Machine-learning estimates, not calculations

formula	method	remark	result
Na2Se(111)/LaP(100) interface	surrogate r²SCAN+rVV10	-	work of interfacial separation 0.54 J/m^2
PdGe(011)/BaZrO3(100) interface	surrogate r²SCAN+rVV10	this method failed a lab check: work of separation	work of interfacial separation 1.03 J/m^2
CaPtF6(01-12)/InSbS3(001) interface	surrogate r²SCAN+rVV10	-	work of interfacial separation 0.23 J/m^2
ScPt(110)/PtSi(101) interface	surrogate r²SCAN+rVV10	-	work of interfacial separation 2.95 J/m^2
In(110)/YOF(0001) interface	surrogate r²SCAN+rVV10	this method failed a lab check: work of separation	work of interfacial separation 0.28 J/m^2
Ba3P4(010)/LaAsTe(001) interface	surrogate r²SCAN+rVV10	-	work of interfacial separation 0.88 J/m^2
ZnTiO3(0001)–Pb(111) interface	surrogate r²SCAN+rVV10	this method failed a lab check: a work of adhesion's change between two substrates	work of separation (WoS) 0.66 J/m^2
ZrTe3(001)/AuBr(001) interface	surrogate r²SCAN+rVV10	this method failed a lab check: work of separation	work of interfacial separation 0.22 J/m^2